Learned estimates of DFT results for known or invented materials

rhombohedral NiPd<sub>3</sub>O<sub>6</sub> (R3) / ML-PBEsol+U / static dielectric constant 21.4
tetragonal Lu<sub>3</sub>BiO<sub>3</sub> (P4<sub>3</sub>) / ML-r²SCAN / static dielectric constant 26.4
triclinic Sr<sub>3</sub>Ga<sub>4</sub>SiO<sub>11</sub> (P-1) / ML-r2SCAN0 / static dielectric constant 9.0
tetragonal Al<sub>2</sub>SnTe (P-4m2) / ML-HSEsol / static dielectric constant 12.3